Surrogate-model predictions

## rutile TiO₂, Fᵢ diffusion, charge state +1
surrogate HSE06 results
migration barrier: 1.98 eV